Output of a DFT surrogate for known or invented materials (not simulated directly):

compound  space group  case  functional  remark  result
thallium metaniobate  R-3  -  ML-r2SCANh  without LO-TO splitting  maximum zone-center phonon frequency (no LO-TO splitting) 794 cm-1
HgIn4As4Se  R3m  Sr on Hg's site  ML-r2SCAN+rVV10 with HSE06 band edges  further charges may be stable  (+/0) CTL above the VBM 0.01 eV
Zn4H8P10Te4  P21/c  -  ML-HSE  -  predicted band gap Eg 2.25 eV
Ti3Pt5/AlN(0001) interface  -  -  ML-r2SCAN with HSE06 band edges  this method failed a lab check  Ec − EF at the interface 2.92 eV
Mo2B3 (151)  Cmcm  -  ML-r²SCAN  -  workfunction 4.53 eV
Ho2NCl2 (0001)  P-3m1  -  ML-r2SCAN+rVV10  -  specific surface energy 0.12 J m⁻²
KZn5ReGe3N10  P21  -  ML-r²SCAN  -  electron effective mass m* 1.60 m0
Ru3MgSc2  Cmmm  -  ML-r²SCAN  -  plasma energy ħω_p 5.90 eV
interface of In0.625Ga0.375As0.875Sb0.125 with Al0.5Ga0.5As0.8125Sb0.1875 grown on GaAs(110)  -  -  ML-HSE06+SOC  this method failed a lab check  valence band offset ΔEv (positive if lower in Al0.5Ga0.5As0.8125Sb0.1875) 0.41 eV
NiGe on diamond(001)  -  -  ML-r2SCAN with HSE06 band edges  this method failed a lab check  Ec − EF at the interface 4.57 eV
Bi2Ni2TiMg  R3m  interstitial Bi, at the allowed chemical potentials that minimize its formation energy  ML-r2SCAN with HSE06 band edges  further charges may be stable  formation energy for EF in the middle of the band gap 4.37 eV
RhAg2F6  P21/c  -  ML-r²SCAN  -  G-modulus 7.5 GPa